Ga3 In4 O14 (P-1) was studied in ML-HSE06, where its estimated VBM–CBM gap equals 2.2 eV.
Within ML-r2SCAN, Ba1 O6 Ta2 (Pnma) (temperature: 300) is found to have a directionally averaged lattice thermal conductivity κ_l at 300 K for a monoisotopic composition (Peierls–Boltzmann equation, r2SCAN) of 4 W/m-K.
MgFe2(AsO4)2(OH)2·8H2O (P-1) was studied in ML-r2SCAN+U, where its E_f equals -1.3 eV atom⁻¹.
Cl on S's site in Tl3SbS3 (R3m) was studied in ML-r2SCAN+rVV10 with HSE06 band edges (remark: further charges may be stable), where its trap level E_t − E_v (+/0) equals 1.6 eV.
Within ML-vdW-DF-cx, Hf1 O1 (Cmcm) is found to have an estimated VBM–CBM gap of 0.0 eV.
Within ML-r2SCAN, Ca and Pd on each other's sites in Ag1 Ca1 Fe2 Pd9 (F-43m) (charge: 0) is found to have a total energy change on exchanging the positions of two nearby atoms of 1.4 eV.
Within ML-r2SCAN+rVV10, In (001)/1L-MoS2 is found to have an energy per unit area to separate the interface into unrelaxed slabs of 0.4 J m-2.
Within ML-r2SCAN+rVV10, the (210) surface of AuGaI3Br (P1) is found to have a surface energy γ of 0.2 J m-2.
Within ML-r2SCAN with HSE06 band edges, interstitial oxygen (O_i) in Bi2 Cd1 O4 (Pnma) (under the most favorable growth conditions for the defect) (remark: further charges may be stable) is found to have an energy of defect formation with the Fermi level at the gap centre of 1.0 eV.
monolayer PtSe2 on NiSi2(111) was studied in ML-r2SCAN+rVV10, where its energy per unit area to separate the interface into unrelaxed slabs equals 0.7 J m-2.
The (111) surface of LiAuAl2 (F-43m) was studied in an ML model of the study of adsorption in HSE06+D4 (starting from r2SCAN+rVV10's structures), where its O adsorption energy (HSE06+D4) equals -1.5 eV.
Cr2AsC (P63/mmc) was studied in ML-r2SCAN, quasi-harmonic to first order, where its α_V/3 at 300 K (r2SCAN) equals 9 ×10⁻⁶ K⁻¹.
Ge migration by the vacancy mechanism in ZrGe (P-62m) (path: the easiest) was studied in ML-r2SCAN on a learned potential's paths, where its activation barrier for hopping equals 0.7 eV.
Within an ML model of a dielectric-dependent hybrid + spin-orbit coupling, the Ba0.5Pb0.5Sn0.75Ti0.25O3/BaxSr1−xTiO3 (x = 0.5) heterojunction on CaZrO3(001) (remark: this method failed a lab check) is found to have a conduction band offset ΔE_c (positive if lower in Ba0.5Pb0.5Sn0.75Ti0.25O3) of -0.8 eV.
amorphous niobium-boron (88 at.% Nb and 12 at.% B) was studied in ML-r2SCAN with HSE06's shift (remark: a learned potential made the glass; this method failed a lab check), where its estimated band gap energy by the Tauc method equals 2.8 eV.
TiSe2/1L-HfS2 was studied in ML-r2SCAN+rVV10, where its energy per unit area to separate the interface into unrelaxed slabs equals 0.3 J m-2.
Within ML-r2SCAN+rVV10, the interface between Pt (111) and ZrSi (111) (FeB type) (remark: this method failed a lab check) is found to have a work of separation of 4.6 J m-2.
K3 O8 Pa1 Si2 (I4/m) was studied in ML-r2SCAN, where its bulk elastic modulus equals 69 GPa.
Within ML-r2SCAN, Ce1 N1 (Fm-3m) (remark: without LO-TO splitting) is found to have a maximum zone-center phonon frequency (no LO-TO splitting) of 235 cm^-1.
A (10-12)-oriented surface of Rh2 Sn1 Y1 (P6_3/mmc) was studied in ML-r2SCAN, where its work function equals 3.8 eV.
non-crystalline indium-tellurium (22 at.% In and 78 at.% Te) was studied in ML-r2SCAN with HSE06's shift (remark: a learned potential made the glass; this method failed a lab check), where its estimated band gap energy by the Tauc method equals 0.7 eV.
the interface between Pd (111) and LaPO4 (001) (monazite type) was studied in ML-r2SCAN+rVV10 with HSE06 band edges, where its n-SBH equals 4.0 eV.
Within ML-HSE06 + spin-orbit coupling, GaAs0.3125Sb0.6875/CdS0.8125Se0.1875 on In0.25Ga0.75As(001) (remark: this method failed a lab check) is found to have a valence band offset ΔE_v (positive if lower in CdS0.8125Se0.1875) of 1.9 eV.
Within ML-r2SCAN, a dilute Y solute in Al (I4/mmm) is found to have a solution energy E_sol (elemental solute reference) of -0.8 eV.
Within ML-r2SCAN+U, the (110) surface of BaMo(NbO4)2 (P-1) (from the bulk band edges) is found to have an ionisation energy of 5.2 eV.
A (001)-oriented surface of As1 Er1 O3 (Pnma) was studied in ML-r2SCAN (remark: 4f levels left out), where its ionisation energy equals 5.7 eV.
Within ML-r2SCAN+rVV10 with HSE06 band edges, a substitutional arsenic impurity at the selenium site (As_Se) in P2 Se6 Si2 (Pc) (under the most favorable growth conditions for the defect) (remark: further charges may be stable) is found to have an energy of defect formation with the Fermi level at the gap centre of 1.1 eV.
Within ML-r2SCAN+rVV10, I2 K1 Rb1 (R-3m) (remark: without LO-TO splitting) is found to have a maximum zone-center phonon frequency (no LO-TO splitting) of 120 cm^-1.
B1 Mo1 (P-6m2) was studied in ML-r2SCAN, where its bulk elastic modulus equals 317 GPa.
rhombohedral Ni3Se2 (10-11) with a C-type Lu2O3 (110) overlayer was studied in ML-r2SCAN+rVV10 (remark: this method failed a lab check), where its work of separation equals 1.0 J m-2.
B1 C3 Li1 O8 (P1) was studied in ML-HSE06, where its estimated VBM–CBM gap equals 7.0 eV.
Ge1 Ho2 Rh3 (R-3m) was studied in ML-r2SCAN, where its E_f equals -1.0 eV atom⁻¹.